Cd2SbP4 in P63 (at 300 K) was studied in ML-DFT-r2SCAN, where its lattice thermal diffusivity αL equals 1.37 mm²/s. Within ML-DFT-r2SCAN, Mg7CuPt2O12 in C2 (at 300 K) is found to have a lattice thermal diffusivity αL of 3.48 mm²/s. Ba3YFeO6 in R-3c, No. 167 (for T = 300 K) was studied in ML-r²SCAN+U, where its lattice thermal diffusivity αL equals 1.95 mm²/s. Within ML-DFT-r2SCAN, K2SrTiO4 in Pmn21, No. 31 (for T = 300 K) is found to have a lattice thermal diffusivity αL of 1.13 mm²/s. Within ML-r²SCAN+U, Y2Mg2FeSe2S10 in P21/c, No. 14 (for T = 300 K) is found to have a lattice thermal diffusivity αL of 0.98 mm²/s. LiBaLaWO6 in R3 (at 300 K) was studied in ML-DFT-r2SCAN, where its lattice thermal diffusivity αL equals 0.60 mm²/s. Hg2MoO4 in C2/c, No. 15 (for T = 300 K) was studied in ML-r²SCAN+rVV10, where its lattice thermal diffusivity αL equals 1.02 mm²/s. Rb4InGa3O8 in I-42m, No. 121 (for T = 300 K) was studied in ML-DFT-r2SCAN, where its lattice thermal diffusivity αL equals 0.57 mm²/s. BaSr2Mg2F10 in P-3m1 (at 300 K) was studied in ML-DFT-r2SCAN, where its lattice thermal diffusivity αL equals 0.59 mm²/s. CrNi2Mo3Pd2O12 in P3221, No. 154 (for T = 300 K) was studied in ML-r²SCAN+U, where its lattice thermal diffusivity αL equals 3.01 mm²/s. Mg3OS2 in Immm (at 300 K) was studied in ML-DFT-r2SCAN, where its lattice thermal diffusivity αL equals 3.23 mm²/s. Li3Al8Ge2RhO20 in C2/m, No. 12 (for T = 300 K) was studied in ML-DFT-r2SCAN, where its lattice thermal diffusivity αL equals 4.2 mm²/s. LiPN2 in I-42d (at 300 K) was studied in ML-DFT-r2SCAN, where its lattice thermal diffusivity αL equals 19.3 mm²/s. Within ML-DFT-r2SCAN, Fr2LiScF6 in Fm-3m, No. 225 (for T = 300 K) is found to have a lattice thermal diffusivity αL of 0.67 mm²/s. MnRuNbO6 in Pmm2, No. 25 (for T = 300 K) was studied in ML-DFT-r2SCAN, where its lattice thermal diffusivity αL equals 2.17 mm²/s. Within ML-DFT-r2SCAN, K5InO4 in Pmmn (at 300 K) is found to have a lattice thermal diffusivity αL of 0.82 mm²/s. CsLuSe2 in R-3m, No. 166 (for T = 300 K) was studied in ML-r²SCAN+rVV10, where its lattice thermal diffusivity αL equals 2.30 mm²/s. Co2SnGe2F13 in P3 (at 300 K) was studied in ML-r²SCAN+U, where its lattice thermal diffusivity αL equals 0.43 mm²/s. Within ML-DFT-r2SCAN, MgBeSi2P4 in I-4, No. 82 (for T = 300 K) is found to have a lattice thermal diffusivity αL of 21.3 mm²/s. Within ML-DFT-r2SCAN, KPt2S3 in R-3m, No. 166 (for T = 300 K) is found to have a lattice thermal diffusivity αL of 2.07 mm²/s. Within ML-DFT-r2SCAN, Sr2Pr2Sc2MnO9 in P3m1, No. 156 (for T = 300 K) is found to have a lattice thermal diffusivity αL of 0.93 mm²/s. Within ML-DFT-r2SCAN, NdInSeO6 in P-31c, No. 163 (for T = 300 K) is found to have a lattice thermal diffusivity αL of 2.51 mm²/s. CaSnV2O8 in P-3 (at 300 K) was studied in ML-DFT-r2SCAN, where its lattice thermal diffusivity αL equals 0.94 mm²/s. Co2Sb3AsO8 in C2/c, No. 15 (for T = 300 K) was studied in ML-r²SCAN+U, where its lattice thermal diffusivity αL equals 1.45 mm²/s. BeCa2Ti2H14 in I4/mmm, No. 139 (for T = 300 K) was studied in ML-DFT-r2SCAN, where its lattice thermal diffusivity αL equals 4.9 mm²/s. PtGeAs in C2, No. 5 (for T = 300 K) was studied in ML-DFT-r2SCAN, where its lattice thermal diffusivity αL equals 7.6 mm²/s. Lu2GeO5 in Pnma, No. 62 (for T = 300 K) was studied in ML-DFT-r2SCAN, where its lattice thermal diffusivity αL equals 3.25 mm²/s. Ba2MgBi2 in Cmc21, No. 36 (for T = 300 K) was studied in ML-r²SCAN+rVV10, where its lattice thermal diffusivity αL equals 1.46 mm²/s. Within ML-DFT-r2SCAN, SrSnGa2S6 in P1, No. 1 (for T = 300 K) is found to have a lattice thermal diffusivity αL of 0.48 mm²/s. Within ML-DFT-r2SCAN, Li4H2O3 in Cm, No. 8 (for T = 300 K) is found to have a lattice thermal diffusivity αL of 1.82 mm²/s. Within ML-DFT-r2SCAN, BaNa3Al2H11 in P21212 (at 300 K) is found to have a lattice thermal diffusivity αL of 1.03 mm²/s. Ce2Y6Sc4Si3O25 in P-1, No. 2 (for T = 300 K) was studied in ML-r²SCAN+U, where its lattice thermal diffusivity αL equals 1.08 mm²/s.